Predictions of a model fitted to DFT for real and hypothetical materials (not calculations):

ML-DFT-r2SCAN gives La6Si2O2Ge (space group C2/m) an elastic constant (C11) of 98 GPa.
ML-DFT-r2SCAN gives B8 Co23 Ta2 V1 (space group C2/m) an elastic constant (C13) of 161 GPa.